{"compound": "cubic KI(100)/orthorhombic MoO3(100)", "method": "ML-r2SCAN+rVV10 with HSE06 band edges", "valence band offset of KI with respect to MoO3 [eV]": 2.8}
{"compound": "rhombohedral BaB2O4(11-20)/cubic Li2S(110)", "method": "ML-r2SCAN+rVV10 with HSE06 band edges", "valence band offset of BaB2O4 with respect to Li2S [eV]": -2.2}
{"compound": "R-3m CaCN2(11-20) on Pbam PbZrO3(100)", "method": "ML-r2SCAN+rVV10 with HSE06 band edges", "valence band offset of CaCN2 with respect to PbZrO3 [eV]": -0.1}
{"compound": "tetragonal AuI(001)/rhombohedral MgTiO3(10-14)", "method": "ML-r2SCAN+rVV10 with HSE06 band edges", "valence band offset of AuI with respect to MgTiO3 [eV]": 3.0}
{"compound": "P63/mmc BN(0001) on Cmc21 Ge2ON2(100)", "method": "ML-r2SCAN+rVV10 with HSE06 band edges", "valence band offset of BN with respect to Ge2ON2 [eV]": 2.4}
{"compound": "cubic Y2O3(110)/orthorhombic GeAsSe(001)", "method": "ML-r2SCAN+rVV10 with HSE06 band edges", "valence band offset of Y2O3 with respect to GeAsSe [eV]": -0.4}
{"compound": "rhombohedral KErTe2(10-11)/orthorhombic BiNbO4(100)", "method": "ML-r2SCAN+rVV10 with HSE06 band edges", "remark": "4f levels left out", "valence band offset of KErTe2 with respect to BiNbO4 [eV]": 2.9}
{"compound": "cubic ScF3(100)/cubic Si(110), lattice match 4", "method": "ML-r2SCAN+rVV10 with HSE06 band edges", "valence band offset of ScF3 with respect to Si [eV]": -6.4}
{"compound": "P-3m1 SrMg2Sb2(0001) on Pnna BiTaO4(010)", "method": "ML-r2SCAN+rVV10 with HSE06 band edges", "valence band offset of SrMg2Sb2 with respect to BiTaO4 [eV]": 3.1}
{"compound": "R-3m NaScO2(0001) on Pm-3m Ca3BiN(110)", "method": "ML-r2SCAN+rVV10 with HSE06 band edges", "valence band offset of NaScO2 with respect to Ca3BiN [eV]": -4.0}
{"compound": "Fm-3m CeO2(111) on F-43m InP(100), fit 4", "method": "ML-r2SCAN+rVV10 with HSE06 band edges", "valence band offset of CeO2 with respect to InP [eV]": -2.3}
{"compound": "tetragonal Ga2AsP(001) [zincblende (100)]/orthorhombic ScAlN2(100) [wurtzite (11-20)]", "method": "ML-r2SCAN+rVV10 with HSE06 band edges", "valence band offset of Ga2AsP with respect to ScAlN2 [eV]": 1.4}
{"compound": "orthorhombic CoAsS(010)/orthorhombic Gd3NbO7(010)", "method": "ML-r2SCAN+rVV10 with HSE06 band edges", "remark": "4f levels left out", "valence band offset of CoAsS with respect to Gd3NbO7 [eV]": 1.0}
{"compound": "tetragonal MgF2(101)/orthorhombic Sb2Se3(101)", "method": "ML-r2SCAN+rVV10 with HSE06 band edges", "valence band offset of MgF2 with respect to Sb2Se3 [eV]": -4.7}
{"compound": "trigonal Si3N4(10-10)/tetragonal Ba2ZrO4(001)", "method": "ML-r2SCAN+rVV10 with HSE06 band edges", "valence band offset of Si3N4 with respect to Ba2ZrO4 [eV]": 0.8}
{"compound": "Fm-3m Rb2Se(111) on P-4m2 AlInP2(100) [zincblende (110)]", "method": "ML-r2SCAN+rVV10 with HSE06 band edges", "valence band offset of Rb2Se with respect to AlInP2 [eV]": 1.0}